Machine-learning estimates, not calculations

HfO2 (Pca21), F on O's site next to Lu on Hf's site / ML-predicted HSE06 hybrid DFT (remark: shallow levels aren't counted) / trap level Et − Ev (+1/0): 0.4 eV